Approximate values: calculated results with some random noise added.

Approximate r²SCAN+rVV10 puts the ideal work of separation (unrelaxed) for 1L-GaS on a Pb(111) electrode at 0.58 J/m².
The valence-band offset (ZrS3 minus ZrO2) that approximate r²SCAN+rVV10 with HSE06 band edges assigns to P21/m ZrS3(001) on Fm-3m ZrO2(110) is about -0.6 eV.
With exchange and correlation described by approximate r2SCAN, the charge-state transition level (3+/2+) referenced to the VBM for the (Va_O + Hf_La) complex in hexagonal lanthanum oxide (P-3m1) is about 3.3 eV.
In the approximate r2SCAN description of the (Ta_W + P_Se) complex in 2H-tungsten diselenide (P63/mmc), the relative energy of the most stable configuration found at 5.28 Å separation (q = -2, closest pair set to zero) is -0.3 eV.
Modelling Hf on Al's site next to Mg on Al's site in α-Al2O3 (R-3c) with approximate HSE06, one finds that the binding energy (neutral pair from neutral constituents, positive if bound) is 6.6 eV.
